NaSrHfSiC$_4$ (P$\bar{4}$2m) was studied in ML-r2SCAN meta-GGA, where its shear-wave speed c$_s$ equals 3.11 km s⁻¹. Zn$_5$In$_2$O$_8$ (I$\bar{4}$m2) was studied in ML-r2SCAN+rVV10, where its effective mass of holes in the a–b plane equals 1.64 mₑ. Al$_5$Y$_3$O$_{12}$ (I2$_1$2$_1$2$_1$) was studied in ML-r2SCAN meta-GGA, where its hole–LO-phonon Fröhlich coupling α$_h$ equals 5.9. Within ML-r2SCAN+rVV10, Ge2AgBi (P4/mmm) is found to have a N(E$_F$) of 0.414 per eV per atom. CaZn (Pm$\bar{3}$m) was studied in ML-r2SCAN meta-GGA, where its DOS(E$_F$) equals 0.594 per eV per atom. La$_2$Cu$_7$In$_3$ (P2/m) was studied in ML-r2SCAN meta-GGA, where its imaginary dielectric function ε$_2$ (interband only) at 1.25 eV equals 22.5. Within ML-r2SCAN+rVV10, CsReHCl$_3$ (Ama2) is found to have a first-order pressure coefficient of the electronic gap of -26 meV/GPa. Within ML-r2SCAN meta-GGA, SrCa$_4$O$_5$ (C2/m) is found to have a maximum longitudinal phonon frequency at the Gamma point of 547 cm^-1. PaIr$_3$ (Pm$\bar{3}$m) was studied in ML-r2SCAN meta-GGA, where its universal anisotropic index equals 0.149. Within ML-r2SCAN+rVV10, MoGe$_4$P$_4$ (P$\bar{1}$) is found to have an elastic tensor component C$_{66}$ of 76.7 GPa. V6C2N (P-3m1) was studied in ML-r2SCAN meta-GGA, where its magnetization M equals 0.000 μB per atom. Ca$_3$Y$_3$Au$_4$ (Amm2) was studied in ML-r2SCAN meta-GGA, where its real part of the relative permittivity at 633 nm equals -9.3.